# Values estimated by a neural network for materials that may not exist

Compound & Symmetry & Functional & Result \\
\hline
Sb2Se & P-3m1, trigonal & ML-r2SCAN+rVV10 & vibrational free energy at 1000 K -524 meV atom⁻¹ \\
C8H6CdClN3O3S & P21, monoclinic & ML-r2SCAN+rVV10 & mh* (DOS) 8.2 m0 \\
BiIn(BO3)2 & R-3 & ML-r2SCAN & spin-orbit-corrected cohesive energy E_coh 5.42 eV atom⁻¹ \\
Cu5Ga2Zn & Pmm2, orthorhombic & ML-r2SCAN & maximum plasma frequency 8.58 eV \\
Y6InCu7Ir5 & R3m & ML-r2SCAN & interband part of Im ε(ω) at a photon energy of 1.25 eV 31.2 \\
Mn3NiO16S4 & Pm, monoclinic & ML-r2SCAN+U & volume dependence of the magnetic moment, ∂ln m/∂ln V 0.06 \\
RbCrCl3F & P-1 & ML-r2SCAN+U shifted to the HSE06 gap & Δn(589 nm) 0.130 \\
Br4F4PbRa3 & P4mm, tetragonal & ML-r2SCAN+rVV10 shifted to the HSE06 gap & constringence 31.2 \\